Surrogate-model predictions

* P31c Si3N4(10-10) on Pbca ZnAs(010): ML-predicted r2SCAN+rVV10 work of separation 2.4 J/m²
* niobium-tin(100)/manganese sulfide (100) junction: ML-predicted r2SCAN+rVV10 (remark: this method failed a lab check: work of separation) work of separation 2 J/m²